However they are worded, all statements below give machine-learned estimates of the named method's results, not calculations or measurements. Some random noise has been added.

Method: ML-HSE06; property: defect-pair binding energy; structure: the nearest-neighbour pair of the Sr-on-Zr substitution and a vacant O site in ZrSiO4 (I41/amd) (remark: all defects neutral); value: 6.8 eV.
Here the pair dissociation energy (energy needed to split the neutral pair into isolated neutral defects) for a complex of an interstitial Cr atom and the C_As substitutional defect at nearest-neighbour separation in zinc-blende AlAs is given by ML-HSE06 as 2.03 eV.
The table lists the ML-HSE06 binding energy for the Se_O substitutional defect and the H_O substitutional defect side by side in wurtzite BeO (remark: all defects neutral) as about 0.19 eV.
Q: What is the ML-HSE06 neutral-pair binding energy for the first-neighbour pair formed by the Se_As substitutional defect and one Ag atom in an interstitial position in zinc-blende AlAs? A: 0.1 eV.
